Estimates, from a fitted model

Si0.85Sn0.15 (ML-estimated elastic constant C11: 141 GPa)
C5B6 (ML-estimated elastic constant C11: 481 GPa)
Fe0.95B0.05 (ML-estimated elastic constant C11: 239 GPa)